Compound; Space group; Theory; Predicted bandgap [eV]
Rh2ZrS5; R-3c; ML-DFT-HSE06; 1.21
SrLa2NiTe5; Pnma; ML-GW (G₀W₀@HSE06); 0.94